Surrogate-model predictions

Compound, Space group, System, Theory, Binding energy (positive if they attract) (between neutral defects) [eV]
diamond cubic silicon, Fd3̄m, P–Pd complex (P_{Si}–Pd_{Si}), ML-predicted HSE, 1.14